Surrogate-model predictions

compound & symmetry & system & functional & pair binding energy at total charge 0 [eV] \\
\hline
monoclinic HfO2 & P21/c & nearest-neighbour pair of substitutional In on the Hf site and substitutional La on the Hf site & surrogate HSE06 & 1.25 \\